{"compound": "tetragonal Ta3Mn2V10C10", "space_group": "No. 111", "method": "ML-DFT-r2SCAN", "magnetisation [T]": 0.01}
{"compound": "orthorhombic SrBeCuO2I2", "space_group": "No. 63", "method": "ML-r2SCAN+U+rVV10", "magnetisation [T]": 0.00}
{"compound": "LaScCr2F12", "space_group": "Cmm2", "method": "ML-r2SCAN+U", "magnetisation [T]": 0.00}
{"compound": "rhombohedral Ba3Cu3Ni5Ru2Rh3W4", "space_group": "No. 166", "method": "ML-DFT-r2SCAN", "magnetisation [T]": 0.02}